Compound & Space group & Theory & R(550 nm) [%] \\
\hline
BiTl2Se3 & Immm & ML-r2SCAN+rVV10 & 51.7 \\
Zn₂AgPd₅ & Immm & ML-DFT-r2SCAN & 58.8 \\
Ti₄Sb₃Pd₃Se₉ & Cm & ML-DFT-r2SCAN & 45.6 \\
NiLu₂GeN & P2₁/m & ML-DFT-r2SCAN & 39.4 \\
RhNi₆Cu₄FeIn₆Mg₄ & Pm & ML-DFT-r2SCAN & 53.2 \\
BiPd₂Sr₂ & Immm & ML-r2SCAN+rVV10 & 49.8 \\
Zn₉AuRh₂ & P-1 & ML-DFT-r2SCAN & 55.8 \\
Sn₂Ag₇Sr₃ & R-3m & ML-DFT-r2SCAN & 66.4 \\
PtCuNb₄C & Ama2 & ML-DFT-r2SCAN & 57.6 \\
SnFe₉Mg₆BaSb₂ & P1 & ML-DFT-r2SCAN & 50.8 \\
Pd8ZnBi2 & C2/m & ML-DFT-r2SCAN & 59.0 \\
Cs20In9Ge3 & Amm2 & ML-DFT-r2SCAN & 36.3 \\